Surrogate-model predictions

YF₃ (010) [Pnma]/V₂O₅ (001) [P2₁/m] junction / estimated r²SCAN+rVV10 / interfacial work of separation: 0.16 J m⁻²
R-3m LiPb(01-12) on Cmcm Zr3AlN(001) / estimated r²SCAN+rVV10 / interfacial work of separation: 1.79 J m⁻²
Fm-3m Pt(100) on P3112 V6C5(0001) / estimated r²SCAN+rVV10 / interfacial work of separation: 5.19 J m⁻²
ThIr₅ (0001) [P6/mmm]/Si (100) [Fd3̄m] junction / estimated r²SCAN+rVV10 (remark: this method failed a lab check: work of separation) / interfacial work of separation: 5.18 J m⁻²
Al (110) [Fm3̄m]/Cr₂AlC (0001) [P6₃/mmc] junction / estimated r²SCAN+rVV10 / interfacial work of separation: 4.33 J m⁻²
Ru₄Si₃ (010) [Pnma]/Ru (101̄0) [P6₃/mmc] junction / estimated r²SCAN+rVV10 / interfacial work of separation: 4.92 J m⁻²
TaB₂ (101̄1) [P6/mmm]/LaCuOSe (100) [P4/nmm] junction / estimated r²SCAN+rVV10 (remark: this method failed a lab check: work of separation) / interfacial work of separation: 1.28 J m⁻²
Pnma ZrPtGe(001) on Pnma Pt2Ge3(001) / estimated r²SCAN+rVV10 / interfacial work of separation: 2.48 J m⁻²
Ni₃Ge (100) [Pm3̄m]/SiO₂ (100) [I4̄2d] junction / estimated r²SCAN+rVV10 (remark: this method failed a lab check: work of separation) / interfacial work of separation: 2.33 J m⁻²
Y₃Ge₅ (011) [Fdd2]/TaIr₃ (100) [Pm3̄m] junction / estimated r²SCAN+rVV10 / interfacial work of separation: 4.54 J m⁻²
CuAlS₂ (101) [I4̄2d]/La₂O₃ (110) [Ia3̄] junction / estimated r²SCAN+rVV10 / interfacial work of separation: 1.5 J m⁻²
Zr₃O (101̄1) [R3̄c]/TlCl (100) [Pm3̄m] junction / estimated r²SCAN+rVV10 (remark: this method failed a lab check: work of separation) / interfacial work of separation: 1.6 J m⁻²